Learned estimates of DFT results for possibly hypothetical materials (not simulated directly).

tetragonal Ta2VAs4W (space group P4mm) was studied in ML-DFT-r2SCAN, where its elastic stiffness constant C12 equals 120 GPa. Within ML-DFT-r2SCAN, SrPt2B2 (space group I4/mmm) is found to have an elastic stiffness constant C12 of 112 GPa.